Machine-learning estimates, not calculations

compound, space group, case, method, remark, result
4H-SiC, -, Si-site vacancy paired with a Sn-on-Si substitution, estimated HSE06, -, pairing energy (energy cost of separating the pair) for Sn_{Si}^{×} + V_{Si}^{×} -> (Sn_{Si}–V_{Si})^{×} 0.15 eV
bixbyite In2O3, -, N-on-O substitution paired with a Cl-on-O substitution, surrogate HSE06, shallow levels aren't counted, ε(2+/3+) − E_v 1.01 eV
zincblende GaP, "F-43m, no. 216", In-on-Ga substitution paired with a Br-on-P substitution, ML-predicted HSE06, shallow levels aren't counted, E_c − ε(0/+) 0.69 eV
alpha-quartz SiO2, "P3221, no. 154", interstitial Cu paired with interstitial Cr, ML-predicted HSE06, shallow levels aren't counted, ε(+/2+) − E_v 3.24 eV
cubic diamond (C), -, Co on a lattice site paired with Be on a lattice site, estimated HSE06, shallow levels aren't counted, ε(+/2+) − E_v 0.51 eV
diamond cubic Si, Fd-3m, Pt on Si's site next to interstitial Be, estimated HSE06, -, pairing energy (energy cost of separating the pair) for Pt_{Si}′ + Be_{i}^{×} -> (Pt_{Si}–Be_{i})′ 1.17 eV
bixbyite Y2O3, "Ia-3, no. 206", "interstitial Na (Na_{i}) diffusion, q = +1", surrogate r2SCAN, -, migration barrier 1.35 eV
zincblende GaAs, "F-43m, no. 216", "diffusion of Ga-site Cd via Ga vacancies, q = -4", ML-HSE06, -, migration barrier 2.07 eV
zincblende CdTe, "F-43m, no. 216", "diffusion of Te-site F via Te vacancies, q = +3", surrogate r2SCAN, -, migration barrier 1.12 eV
w-AlN, -, P-on-N substitution paired with a Mg-on-Al substitution, surrogate HSE06, shallow levels aren't counted, ε(0/+) − E_v 1.21 eV
rhombohedral YOF, "R-3m, no. 166", "diffusion of Y-site B via Y vacancies, q = -3", ML-predicted r2SCAN, -, migration barrier 2.57 eV
ordered Hf0.5Zr0.5O2, "Pc, no. 7", "Ti-on-Zr substitution paired with a C-on-Hf substitution, ordered arrangement of the alloy atoms", estimated HSE06, -, pairing energy (energy cost of separating the pair) for neutral pair from neutral constituents 0.55 eV